crystal, symmetry, theory, remark, estimated electronic band gap [eV]
orthorhombic HgNiTa₂O₇, "Immm, no. 71", ML-G0W0 with spin-orbit coupling, -, 2.48
tetragonal Y₂MnNi₃Ge₄, "P4̄m2, no. 115", ML-HSE06, -, 0.00
tetragonal Ca₃La₂HfCrO₁₀, "I4̄, no. 82", ML-HSE06, -, 2.95
hexagonal Sr₄CoSeO₇, "P6̄2c, no. 190", ML-GW (G0W0@r2SCAN), -, 2.60
triclinic Sr₁₆MgHg₇P₁₆, "P1, no. 1", ML-HSEsol, -, 1.30
monoclinic Cu₂Fe₂TeSe₃, "C2, no. 5", ML-HSE06, -, 1.15
orthorhombic BaB₅O₇Cl₃, "Cmc2₁, no. 36", ML-HSE06, -, 7.11
Na4CuAuP2, Cc, ML-HSE06, -, 1.19
triclinic CaBeAsP, "P1̄, no. 2", ML-G0W0 with spin-orbit coupling, -, 0.77
Nd5O4(TeO3)2Br3, C2/m, ML-HSE06, 4f levels left out, 4.67
orthorhombic K₃AuPb₄, "Pmmn, no. 59", ML-evGW0, -, 0.82
monoclinic LiRhCl₄, "P2/m, no. 10", ML-HSE06, -, 2.76
orthorhombic MgNiVO(PO₄)₂, "Pnma, no. 62", ML-HSE06, -, 3.50
rhombohedral Ga₁₆O₁₅, "R3̄m, no. 166", ML-HSE06, -, 2.55
triclinic Bi₃InTa₄O₁₆, "P1, no. 1", ML-G0W0 with spin-orbit coupling, -, 4.26
trigonal AuLuO₂, "P3̄c1, no. 165", ML-HSE06, -, 3.23
rhombohedral MnMg₃I₈, "R3̄m, no. 166", ML-HSE06, -, 3.71
monoclinic C₉H₁₃NO₄, "P2₁, no. 4", ML-HSE06, -, 5.31
rhombohedral NaRbBi₂Se₄, "R3m, no. 160", ML-G0W0 with spin-orbit coupling, -, 1.27
orthorhombic GeSi₁₅C₁₆, "Pmm2, no. 25", ML-DD-r2SCANH with spin-orbit coupling, -, 2.81
SrGe4O9, P321, ML-HSE06, -, 5.20
monoclinic CsTlSiSeS₂, "C2/m, no. 12", ML-HSE06, -, 3.08
tetragonal Ca₈La₃As₂P₇, "I4̄, no. 82", ML-HSE06, -, 0.03
HfSi15Te8F8, R3, ML-HSE06, -, 1.54